1. HgGaSbTe in Pmm2, (001) surface: ML-r2SCAN+rVV10 surface energy per unit area 0.36 J/m2
2. YZn4Ge2(0001) surface in #164: ML-r²SCAN surface energy per unit area 0.57 J/m2
3. TiCu2F8 in C2, (001) surface: ML-r²SCAN surface energy per unit area 0.35 J/m2
4. MgFeP in Pnma, (210) surface: ML-r²SCAN surface energy per unit area 1.02 J/m2
5. Sc3Cu2Si4(001) surface in #12: ML-r²SCAN surface energy per unit area 1.46 J/m2
6. ONi4Sn2(110) surface in #140: ML-r²SCAN surface energy per unit area 0.91 J/m2
7. SbSeS(010) surface in #36: ML-r2SCAN+rVV10 surface energy per unit area 0.25 J/m2
8. Pb3Lu2Te6 in Fddd, (111) surface: ML-r2SCAN+rVV10 surface energy per unit area 0.46 J/m2
9. Ca3GaN3(21-30) surface in #176: ML-r²SCAN surface energy per unit area 1.01 J/m2
10. Lu6Cr5SiO17P(010) surface in #8: ML-r²SCAN surface energy per unit area 1.64 J/m2
11. Ga4Se3(100) surface in #58: ML-r2SCAN+rVV10 surface energy per unit area 0.47 J/m2
12. Mn8Ge15WO48 in P1, (100) surface: ML-r²SCAN surface energy per unit area 0.84 J/m2
13. SrMg5Tl2(121) surface in #71: ML-r²SCAN surface energy per unit area 0.64 J/m2
14. Ru7Ga3(10-11) surface in #186: ML-GGA-PBEsol surface energy per unit area 2.35 J/m2
15. Zr4PtAl in I422, (332) surface: ML-r²SCAN surface energy per unit area 1.84 J/m2
16. Be5SeS4(001) surface in #119: ML-r2SCAN+rVV10 surface energy per unit area 1.10 J/m2
17. NaLi7Cu9Bi3Au4(40-1) surface in #10: ML-GGA-PBEsol surface energy per unit area 0.73 J/m2
18. FeSi2 in P6/mmm, (30-32) surface: ML-r²SCAN surface energy per unit area 1.40 J/m2
19. Ta3O in C2/m, (11-2) surface: ML-r²SCAN surface energy per unit area 1.98 J/m2
20. Ca3Ge2S2(01-15) surface in #166: ML-r²SCAN surface energy per unit area 0.59 J/m2
21. Sr8PdZn2 in C2/m, (001) surface: ML-r2SCAN+rVV10 surface energy per unit area 0.44 J/m2
22. SrCa3Ti4O12(411) surface in #204: ML-r²SCAN surface energy per unit area 1.31 J/m2
23. LaCo4Sn3Ge3(-112) surface in #2: ML-r²SCAN surface energy per unit area 1.03 J/m2
24. CsAlVSi2N5(10-3) surface in #1: ML-r2SCAN+rVV10 surface energy per unit area 1.08 J/m2